ML estimates for real and hypothetical materials (not calculations)

Formula  Space group  System  Method  Remark  Result
YCu<sub>2</sub>ScO<sub>4</sub>  P-3m1  O self-interstitial  ML-DFT-HSE06  further charges may be stable  acceptor level (0/-) above E<sub>v</sub> 1.6 eV
CsK2P  Fm-3m  neutral K vacancy, K-rich  ML-DFT-r2SCAN  -  E<sub>f</sub> 0.9 eV
CaS  Fm-3m  (100) facet  ML-r2SCAN+rVV10  -  ionization potential (IP) 5.1 eV
crystalline CdNb/a-HfO<sub>2</sub> interface, with 7 O/nm² at the interface  -  -  ML-DFT-r2SCAN  a learned potential made the glass  unrelaxed work of adhesion 2.9 J m-2
amorphous Si-Zr-O-N (cation ratio Si:Zr = 94:6, N/(N+O) = 0.17)  -  -  ML-r2SCAN with HSE06's shift  a learned potential made the glass; this method failed a lab check  predicted optical band gap (Tauc) 4.9 eV
P6<sub>3</sub>/mmc La(0001) grown on P2<sub>1</sub>/c CaTiSiO<sub>5</sub>(100)  -  -  ML-r2SCAN+rVV10  this method failed a lab check  work per unit area to separate the interface into two free surfaces 1.6 J m-2
amorphous Ti-Al-O-N (cation ratio Ti:Al = 64:36, N/(N+O) = 0.56)  -  -  ML-DFT-r2SCAN  a learned potential made the glass  static relative permittivity ε<sub>r</sub> 25
CoRuAs6  C2/m  -  ML-DFT-r2SCAN  -  heat of formation -0.3 eV per atom
P-4m2 HgCdTe<sub>2</sub>(100) [zincblende (110)]/P4<sub>2</sub>/mnm ZnF<sub>2</sub>(100) junction  -  -  ML-r2SCAN+rVV10 with HSE06 band edges  -  valence band offset E<sub>v</sub>(HgCdTe<sub>2</sub>) − E<sub>v</sub>(ZnF<sub>2</sub>) 4.3 eV
junction between Ga<sub>0.5</sub>In<sub>0.5</sub>P and GaP on a (110) GaAs substrate  -  -  ML-HSE06+SOC  this method failed a lab check  conduction band offset E<sub>c</sub>(GaP) − E<sub>c</sub>(In<sub>0.5</sub>Ga<sub>0.5</sub>P) -0.1 eV
Nb(110) deposited on ZnAl<sub>2</sub>O<sub>4</sub>(001)  -  -  ML-r2SCAN+rVV10 with HSE06 band edges  -  barrier height Φ<sub>Bn</sub> 1.9 eV
amorphous HfPAlO<sub>x</sub> (Hf:P:Al = 88:11:1)  -  -  ML-r2SCAN+rVV10  a learned potential made the glass  elastic modulus 134 GPa
Hf4NbIn3  P4/mmm  -  ML-DFT-r2SCAN  -  Drude plasma energy ħΩ_p 3.5 eV
BaCrO<sub>3</sub>  Pm-3m  (221) facet  ML-DFT-PBEsol  -  electron work function 4.2 eV
NiPt<sub>2</sub>Se<sub>6</sub>  C2/m  -  ML-r2SCAN+rVV10  -  modulus of rigidity (G) 23 GPa
Ag  Fm-3m  dilute Si solute  ML-DFT-r2SCAN  -  solution energy referenced to the solute's elemental chemical potential 0.9 eV
Ba<sub>2</sub>CaPt<sub>9</sub>  R-3m  -  ML-DFT-r2SCAN  -  heat of formation -0.7 eV per atom
LiBa<sub>2</sub>C<sub>3</sub>H  P4/mbm  substitutional As on the C site, in the growth that favours it most  ML-r2SCAN with HSE06 band edges  further charges may be stable  defect formation energy E^f for a mid-gap Fermi level 2.3 eV
junction between β-Ga<sub>1.25</sub>Al<sub>0.75</sub>O<sub>3</sub> and β-Ga<sub>0.75</sub>Al<sub>1.25</sub>O<sub>3</sub> on a (001) β-Ga<sub>2</sub>O<sub>3</sub> substrate  -  -  an ML model of a dielectric-dependent hybrid+SOC  this method failed a lab check  valence band offset E<sub>v</sub>(β-Al<sub>0.75</sub>Ga<sub>1.25</sub>O<sub>3</sub>) − E<sub>v</sub>(β-Al<sub>1.25</sub>Ga<sub>0.75</sub>O<sub>3</sub>) 0.1 eV
CaMg<sub>14</sub>Mn<sub>2</sub>O<sub>18</sub>  P4/mmm  (201) facet, from the bulk band edges  ML-DFT-HSE06  -  ionization potential (IP) 4.4 eV
FeNiRu2Pt  P21/m, monoclinic  -  ML-DFT-r2SCAN  -  predicted electronic band gap 0.0 eV
a-B<sub>0.9</sub>Al<sub>0.1</sub>O<sub>1.5</sub> on ML MoS<sub>2</sub>  -  -  ML-r2SCAN with hybrid band edges  a learned potential made the glass; this method failed a lab check  conduction band discontinuity (B<sub>0.9</sub>Al<sub>0.1</sub>O<sub>1.5</sub> relative to MoS<sub>2</sub>) 3.6 eV
RbUSe2F  P21/m  -  ML-r2SCAN+rVV10  -  predicted electronic band gap 0.6 eV
amorphous Mo95Ge5 oxide  -  -  ML-r2SCAN+rVV10  a learned potential made the glass  elastic modulus 41 GPa
Rb<sub>2</sub>CdSnO<sub>4</sub>  I-4  -  ML-r2SCAN, quasi-harmonic to first order  -  r2SCAN-calculated average linear thermal expansivity at T = 300 K 13 ppm/°C
Ir<sub>3</sub>Zn/a-Al<sub>2</sub>O<sub>3</sub> interface  -  -  ML-DFT-r2SCAN  a learned potential made the glass  unrelaxed work of adhesion 1.4 J m-2
Si0.8125Ge0.1875/Si0.75Ge0.125Sn0.125 on Ge(001)  -  -  ML-HSE06+SOC  this method failed a lab check  conduction band offset E<sub>c</sub>(Si<sub>0.75</sub>Ge<sub>0.125</sub>Sn<sub>0.125</sub>) − E<sub>c</sub>(Si<sub>0.8125</sub>Ge<sub>0.1875</sub>) 0.2 eV
Pnma LaGaO<sub>3</sub>(001)/P-4m2 HgCdTe<sub>2</sub>(100) [zincblende (110)] junction  -  -  ML-r2SCAN+rVV10 with HSE06 band edges  -  valence band offset E<sub>v</sub>(LaGaO<sub>3</sub>) − E<sub>v</sub>(HgCdTe<sub>2</sub>) -2.6 eV
Y<sub>4</sub>ScTa<sub>3</sub>N<sub>7</sub>  Pm-3m  -  ML-DFT-r2SCAN  -  predicted electronic band gap 0.0 eV
ordered Ga<sub>1.75</sub>Al<sub>0.25</sub>O<sub>3</sub>  P-1  H at an interstitial site  an ML model of the study of a defect (r2SCAN, against HSE06's band edges)  further charges may be stable  defect formation energy for a midgap Fermi level, minimized over the allowed atomic chemical potentials 0.2 eV
amorphous Hf<sub>0.5</sub>Al<sub>0.46</sub>Ti<sub>0.04</sub>O<sub>x</sub>  -  -  ML-r2SCAN with HSE06's shift  a learned potential made the glass; this method failed a lab check  predicted optical band gap (Tauc) 4.6 eV
Ba4SrZnW2O12  R-3  -  ML-r2SCAN+U  -  effective mass of electrons 1.9 m_0